Estimates for ideal, clean interfaces

formula	functional	remark	work of separation per unit area [J/m2]
YH2(111) [Fm-3m] on top of CuSe2(101) [Pnnm]	ML-estimated r2SCAN+rVV10	-	2.38
TiNiSn(110) [F-43m] on top of GaSb(100) [F-43m]	ML-estimated r2SCAN+rVV10	-	1.95
VNi3(101) [I4/mmm] on top of ZnAl2Te4(100) [I-4]	ML-estimated r2SCAN+rVV10	this method failed a lab check: work of separation	2.22
YVO4(110) [I4_1/amd] on top of MgF2(100) [P4_2/mnm]	ML-estimated r2SCAN+rVV10	-	0.84
Im-3m Cr(110) on F-43m GaSb(111)B	ML-estimated r2SCAN+rVV10	this method failed a lab check: work of separation	2.31
TiN(100) [Fm-3m] on top of HgCdO2(11-1) [C2/m]	ML-estimated r2SCAN+rVV10	this method failed a lab check: work of separation	1.94
Fd-3m HfW2(111) on Fm-3m Al(100)	ML-estimated r2SCAN+rVV10	-	4.81
W(110) [Im-3m] on top of WO3(001) [P4/nmm]	ML-estimated r2SCAN+rVV10	this method failed a lab check: work of separation	1.54
R-3m Ti5Al2C3(0001) on P-3m1 PtTe2(0001)	ML-estimated r2SCAN+rVV10	-	2.54
LuIr2(100) [Fd-3m] on top of Ra(100) [Im-3m]	ML-estimated r2SCAN+rVV10	-	2.48
Co2B(101) [I4/mcm] on top of NiSi(001) [Pnma]	ML-estimated r2SCAN+rVV10	-	4.31
Ti2N(210) [P4_2/mnm] on top of SiSe2(110) [Ibam]	ML-estimated r2SCAN+rVV10	this method failed a lab check: work of separation	2.06